None of the values below was calculated or measured; each is a machine-learned estimate of what the named method would yield. Some random noise has been added.

For substitutional P on the O site and F at an interstitial site on neighbouring sites in In2O3 (Ia-3) (remark: all defects neutral), we find the surrogate HSE06 pairwise binding energy to be about 1.6 eV.
Evaluating the defect-defect binding energy for Ti on the Zn sublattice immediately neighbouring N substituting for Se in ZnSe (F-43m) (remark: all defects neutral) with surrogate HSE06 gives 3.4 eV.
Question: For the 1NN complex of a single Ru interstitial with Au at an interstitial site in ZrSiO4, what is the defect-pair binding energy (all species neutral, positive for attraction) in surrogate HSE06? Answer: 2.2 eV.
We report the surrogate HSE06 neutral binding energy (referenced to the two isolated neutral defects, positive if pairing is favoured) for the nearest-neighbour configuration of Fe substituting for Ti and one Mg atom in place of a host Sr atom in SrTiO3 (I4/mcm) as 0.9 eV.
